These calculated values have been blurred a little, so none is exact

| crystal | system | functional | double donor level (+/2+) above E$_{v}$ [eV] |
|---|---|---|---|
| gallium(III) nitride | manganese–vacancy complex (Mn$_{\mathrm{Ga}}$–Vac$_{\mathrm{Ga}}$) | approximate HSE | 0.28 |